Estimated by a model fitted to DFT

According to estimated r2SCAN+rVV10, P-6m2 ZrTe(11-20) on Fm-3m NiSi2(111) has a work of separation of 2 J/m².

According to estimated r2SCAN+rVV10, Pm-3m SrHg(100) on Pnnm CrB4(101) has a work of separation of 2.6 J/m².

According to estimated r2SCAN+rVV10, fcc palladium(110)/cubic TiIr3(100) has a work of separation of 4.7 J/m².

At the estimated r2SCAN+rVV10 level, WC-type zirconium monotelluride (10-10)/orthorhombic Y4C5(010) shows a work of separation of 1.2 J/m².

According to estimated r2SCAN+rVV10, trigonal nickel ditelluride (0001)/tetragonal ditantalum silicide (211) has a work of separation of 2 J/m².

According to estimated r2SCAN+rVV10, barium(110) on a Ta-terminated ditantalum boride (001) substrate (remark: this method has passed no lab check, and failed one on pairs that react) has a work of separation of 1.9 J/m².

At the estimated r2SCAN+rVV10 level, tetragonal BaNb7O9(001)/fcc copper(110) shows a work of separation of 1.4 J/m².

At the estimated r2SCAN+rVV10 level, rhombohedral RbLaSe2(0001)/cubic gallium arsenide (111)A shows a work of separation of 0.2 J/m².

At the estimated r2SCAN+rVV10 level, hexagonal hafnium diboride (10-11)/cubic TiRu(110) shows a work of separation of 5 J/m².

According to estimated r2SCAN+rVV10, hexagonal tantalum diboride (10-11)/rhombohedral germanium telluride (11-20) (remark: this method failed a lab check: work of separation) has a work of separation of 1.4 J/m².

According to estimated r2SCAN+rVV10, rhombohedral PtTe(0001)/rhombohedral bismuth telluride (0001) (remark: this method failed a lab check: work of separation) has a work of separation of 0.3 J/m².

At the estimated r2SCAN+rVV10 level, P6/mmm CoSn(10-10) on R-3m RbNdSe2(10-11) (remark: this method failed a lab check: work of separation) shows a work of separation of 0.8 J/m².